These calculated values have been blurred a little, so none is exact

cubic BAs, empty B lattice site next to substitutional Be on the B site
functional: approximate HSE06
ε(-1/-2) − E_V: 1.4 eV

Ge-I, tin in place of one germanium atom beside sulfur in place of one germanium atom
functional: approximate HSE06
+2/+1 ionization level above the VBM: 0.19 eV

monoclinic HfO2 (space group P21/c), single Sn atom replacing Hf directly beside Sc at a site normally held by Hf
functional: approximate HSE06
+2/0 charge-state transition energy above the VBM: 0.27 eV

bixbyite Y2O3, nearest-neighbor pair of a missing Y atom and Ca replacing an Y atom
functional: approximate HSE06
remark: the host may rearrange around Ca_Y–v_Y(+1); the host may rearrange around Ca_Y–v_Y(0)
position of the +1/0 level above the VBM: 0.28 eV

monoclinic ZrO2, substitutional Ga on the Zr sublattice beside F on the O site
functional: approximate HSE06
transition level above valence band (0/-2): 5 eV

alpha-quartz SiO2 (space group P3221), B_Si-H_i complex
functional: approximate HSE06
remark: B_Si–H_i(-2) is lower with its parts further apart; the host may rearrange around B_Si–H_i(-2)
energy of the 0/-2 transition above the valence band top: 6.56 eV

Hf0.5Zr0.5O2 in hafnia's polar orthorhombic form, with Hf and Zr in alternate (001) planes, nearest-neighbor pair of Si on the Hf site and La on the Hf site
functional: approximate HSE06
remark: the host may rearrange around La_Hf–Si_Hf(+1); the host may rearrange around La_Hf–Si_Hf(+2)
transition level for +2/+1 relative to the VBM: 0.35 eV

β-Si3N4 (space group P63/m), N monovacancy and Ti substituting for Si side by side
functional: approximate HSE06
E(-1/-2) − E_VBM: 3.81 eV

zinc-blende GaAs (space group F-43m), Ga on As's site next to O on As's site
functional: approximate HSE06
remark: at or just beyond a band edge in HSE06
transition level for +2/+1 relative to the VBM: -0.46 eV

SiGe, ordered as zinc blende (the real alloy is random), Si vacancy
functional: approximate HSE06
ε(-2/-3) above the valence band maximum: 0.98 eV

Si-I, nearest-neighbor pair of a lithium interstitial and a vacant silicon site
functional: approximate HSE06
remark: the atom fills the vacancy
transition level above valence band (+1/0): -0.28 eV

wurtzite GaN, Cd on the Ga sublattice with the Si-on-Ga substitution as its nearest neighbour
functional: approximate HSE06
location of ε(+1/0) above the valence band edge: -0.57 eV

wurtzite AlN, C at a site normally held by N in the first coordination shell of Ti at a site normally held by Al
functional: approximate HSE06
remark: at or just beyond a band edge in HSE06
thermodynamic -1/-2 level above the valence band: 5.7 eV

beta-Ga2O3, nearest-neighbor pair of an extra, interstitial H atom and substitutional Si on the Ga sublattice
functional: approximate HSE06
location of ε(+2/0) above the valence band edge: 4.09 eV

zinc-blende ZnTe, N at a site normally held by Te as a nearest neighbour of a vacant Zn site
functional: approximate HSE06
remark: N_Te–v_Zn(+2) can rearrange into a lower defect; the host may rearrange around N_Te–v_Zn(+2); N_Te–v_Zn(+1) can rearrange into a lower defect; the host may rearrange around N_Te–v_Zn(+1); N_Te–v_Zn can rearrange into a lower defect
transition level above valence band (+2/+1): 0.15 eV

α-Al2O3, nearest-neighbour configuration of substitutional Zr on the Al site and N occupying one O site
functional: approximate HSE06
+1/0 charge-state transition energy above the VBM: 2.15 eV

rock-salt MgO, Li on Mg's site next to Na on Mg's site
functional: approximate HSE06
location of ε(0/-1) above the valence band edge: 0.82 eV